# Learned estimates of DFT results for known or invented materials (not simulated directly)

With ML-GGA-PBEsol, we obtain for Y4SiN4 (space group P4/nmm) a predicted electronic band gap of 0.00 eV. With ML-RPBE, we obtain for the (112) surface of PbPt6U (space group P4/mmm) a RPBE ΔE_ads(*N) of 0.15 eV.